Properties predicted by machine learning for possibly hypothetical materials.

[ML-r2SCAN+rVV10] C18H10F2O2 (P-1): electron effective mass m* = 4.9 m0
[ML-r2SCAN+rVV10 with HSE06 band edges] SrNb4O6(001) [P4/mmm] contact to La2O3(0001) [P-3m1] (remark: this method failed a lab check): n-SBH = 1.76 eV
[ML-DFT (r2SCAN)] Sn2FeZr (210) surface (Pbam): work function φ = 4.22 eV
[ML-r2SCAN+rVV10] (SiO2)0.838(La2O3)0.117(ZrO2)0.045 glass (remark: a learned potential made the glass): formation energy relative to the pure elements = -3.17 eV per atom
[ML-HSE06 + SOC] AlxGa1−xSb (x = 0.125)–CdSe heterointerface, (001) orientation, at the in-plane lattice constant of Zn0.125Cd0.875Se (remark: this method failed a lab check): conduction band offset E_c(CdSe) − E_c(Al0.125Ga0.875Sb) = -0.85 eV
[ML-DFT (r2SCAN)] AlPt5Sc4 (P4/mmm): estimated VBM–CBM gap = 0.00 eV
[ML-DFT (r2SCAN)] CuZn2MnO4 (Ibam), pair of Mn_Cu and Cu_Mn antisite defects, charge: 0: total energy change on exchanging the positions of two nearby atoms = 0.85 eV
[ML-hybrid DFT (HSE06)] YAgSe2 (Fd-3m): estimated VBM–CBM gap = 2.08 eV
[ML-DFT (r2SCAN)] AlPd2Tm2 (P4/mbm), pair of Al_Pd and Pd_Al antisite defects, charge: 0: total energy change on exchanging the positions of two nearby atoms = 1.27 eV
[ML-r2SCAN+rVV10] monolayer ZrNCl on TaSe2: work of adhesion W_adh for rigid separation = 0.23 J m⁻²
[ML-r2SCAN+rVV10 with HSE06 band edges] Mo(110)/monolayer PdSe2 (remark: this method failed a lab check): n-SBH = 1.12 eV
[ML-DFT (r2SCAN)] YReBeB3 (Pbam): estimated VBM–CBM gap = 0.00 eV
[ML-DFT (r2SCAN)] Ta2Si (P63/mmc): modulus of elasticity in shear = 105 GPa
[ML-DFT (r2SCAN)] Cu3Ga2ZnY6Ca6 (P2_1/c): plasma energy = 1.54 eV
[ML-DFT-PBEsol] Cr5GeC2 (I4/mcm): ΔH_f = -0.11 eV per atom
[ML-r2SCAN+rVV10] non-crystalline Hf0.47Zn0.34Mg0.15In0.04Ox (remark: a learned potential made the glass): Young's modulus = 125 GPa
[ML-r2SCAN+rVV10] CuPd(110) deposited on MoSi2(101) (molybdenum disilicide structure) (remark: this method failed a lab check): W_sep = 3.79 J m⁻²
[ML-r2SCAN+rVV10 with HSE06 band edges] R-3c LaAlO3(10-14) on P21/m Zn3Mo2O9(001): valence band offset E_v(LaAlO3) − E_v(Zn3Mo2O9) = 0.18 eV
[ML-r2SCAN+rVV10] I4/mcm Nb5Si3(110) on Pm-3m YPt3(111) (remark: this method failed a lab check): W_sep = 4.14 J m⁻²
[ML-DFT (r2SCAN)] Al3Co8Cr4P (P4/mmm): compression modulus = 211 GPa
[ML-HSE06 + SOC] InxAl1−xSb (x = 0.625)–In0.25Al0.4375Ga0.3125As0.0625Sb0.9375 heterointerface, (001) orientation, at the in-plane lattice constant of InAs (remark: this method failed a lab check): conduction band offset E_c(In0.25Al0.4375Ga0.3125As0.0625Sb0.9375) − E_c(In0.625Al0.375Sb) = 0.05 eV
[ML-DFT (r2SCAN)] Pt3I4Br3Cl3 (R3m): modulus of elasticity in shear = 6.5 GPa
[ML-r2SCAN+U] Ce2Co3BiIr2O14F2 (P1): estimated VBM–CBM gap = 0.11 eV
[ML-hybrid DFT (HSE06)] Sc6Cs3O10Br (R3m): electronic part of the relative permittivity (ε_el) = 3.68
[an ML model of a dielectric-dependent hybrid + SOC] LaScO3–PbZrO3 heterointerface, (001) orientation, at the in-plane lattice constant of SrSnO3 (remark: this method failed a lab check): conduction band offset E_c(PbZrO3) − E_c(LaScO3) = -1.96 eV
[ML-DFT (r2SCAN)] Sc0.81Al0.19O0.982N0.345 glass (remark: a learned potential made the glass): estimated energy gap including band tails = 2.96 eV
[ML-r2SCAN+rVV10] amorphous Zn61W23Ga9Te7 oxide (remark: a learned potential made the glass): formation energy relative to the pure elements = -1.85 eV per atom
[ML-r2SCAN with hybrid band edges] Ge with an amorphous Y0.8Ga0.2O1.5 overlayer (remark: a learned potential made the glass; this method failed a lab check): conduction band discontinuity (Y0.8Ga0.2O1.5 relative to Ge) = 2.26 eV
[ML-HSE06 + SOC] InAs1−xSbx (x = 0.125)–HgSe heterointerface, (001) orientation, at the in-plane lattice constant of GaSb (remark: this method failed a lab check): conduction band offset E_c(HgSe) − E_c(InAs0.875Sb0.125) = -0.42 eV
[an ML model of the study of adsorption in HSE06+D4 (starting from r2SCAN+rVV10's structures)] InNi8Fe2 (31-2) surface (C2/m): HSE06-D4 adsorption energy of CO = -2.03 eV
[ML-r2SCAN with hybrid band edges] amorphous Al0.8P0.2O0.91N0.39 on GaN (remark: a learned potential made the glass; this method failed a lab check): conduction band discontinuity (Al0.8P0.2O0.91N0.39 relative to GaN) = 2.62 eV
[ML-r2SCAN, quasi-harmonic to first order] Mn2CuIr (P2_1): direction-averaged linear expansion coefficient α_L(300 K) computed with the r2SCAN functional = 12.0 ×10⁻⁶ K⁻¹